Learned estimates of DFT results for real and hypothetical materials:

According to ML-r2SCAN+rVV10 with HSE06 band edges, P63/mmc BaAgP(0001) on F-43m ZnS(110) has a VBM of the film relative to the substrate of 3.36 eV.
According to ML-r2SCAN+rVV10 with HSE06 band edges, β-TeO<sub>3</sub>(10-11) deposited on orthorhombic Mg<sub>2</sub>SiO<sub>4</sub>(010) has a VBM of the film relative to the substrate of -0.42 eV.
At the ML-r2SCAN+rVV10 with HSE06 band edges level, chalcopyrite AgInTe<sub>2</sub>(110) deposited on cubic HfO<sub>2</sub>(110) shows a VBM of the film relative to the substrate of 2.79 eV.
According to ML-r2SCAN+rVV10 with HSE06 band edges, rhombohedral Sr<sub>3</sub>P<sub>2</sub>O<sub>8</sub>(0001) deposited on monoclinic Ga<sub>4</sub>GeO<sub>8</sub>(001) has a VBM of the film relative to the substrate of 2.12 eV.
At the ML-r2SCAN+rVV10 with HSE06 band edges level, TiO<sub>2</sub>(110) (P4<sub>2</sub>/mnm) deposited on tetragonal GeO<sub>2</sub>(100), fit 3 shows a VBM of the film relative to the substrate of 0.61 eV.
According to ML-r2SCAN+rVV10 with HSE06 band edges, β-Li<sub>3</sub>Sb(100) deposited on wurtzite-stannite Cu<sub>2</sub>CdSiS<sub>4</sub>(010) has a VBM of the film relative to the substrate of 2.14 eV.
According to ML-r2SCAN+rVV10 with HSE06 band edges, cubic SnTe(110) deposited on rhombohedral YOF(01-12), fit 2 has a VBM of the film relative to the substrate of 4.07 eV.
At the ML-r2SCAN+rVV10 with HSE06 band edges level, Pmc21 ScAlN2(100) [wurtzite (11-20)] on Pm-3m SrTiO3(110), fit 2 shows a VBM of the film relative to the substrate of 1.91 eV.